Estimates, from a fitted model

# ML-estimated thermal conductivity κ [W/(cm K)]; ML-estimated atomic volume Ω [Å³ per atom]; ML-estimated melting point [K]
Y2Lu2Dy2Ge6O21, 0.031 13.3 1931
Y2Pt2S7, 0.068 20 1543
potassium yttrium niobium oxide (KY2NbO6), 0.022 14.0 2163
NaCd4Sb2Ga2P3, 0.015 24 1010
Fe2Si2S7, 0.031 19.7 1197
LaAsSe2O, 0.015 23 1157
zirconium titanium cobalt antimonide (Zr0.4Ti0.6CoSb) [F-43m, no. 216], 0.13 17.6 1747
CsPb2Br4.5I0.5, 0.0026 35 735